tetragonal AgMg4La5 (space group P4/mmm) / ML-r2SCAN / C_abs/V of a small sphere in water (700–1350 nm) 5.4 μm²/μm³